BaZnGe (P63/mmc) by ML-DFT-r2SCAN → estimated bandgap energy 0.00 eV
ZnNi2In (Fm-3m) by ML-DFT-r2SCAN → bulk modulus K 151 GPa
film of Rh(111) on N-terminated δ-MoN-structured MoN(11−20) by ML-r2SCAN+rVV10 (remark: this method failed a lab check) → work of separation 2.57 J m⁻²
lithium orthophosphate (C2/c), O vacancy by ML-DFT-HSE06 (remark: further charges may be stable) → (0/+1) thermodynamic transition level above the valence band edge 2.70 eV